These calculated values have been blurred a little, so none is exact

Formula & System & Functional & E(0/-1) − E_VBM [eV] \\
\hline
monoclinic HfO2 & Si_Hf substitutional defect and one Nb atom in place of a host Hf atom side by side & approximate HSE06 & 4.16 \\